Approximate values from a learned model for real and hypothetical materials.

[ML-r2SCAN] La2Ni3/BP(001) interface: specific interfacial energy = -0.65 J/m²
[ML-r2SCAN] KHfF5 (space group Cmce), (100) facet: valence band maximum below the vacuum level = 8.01 eV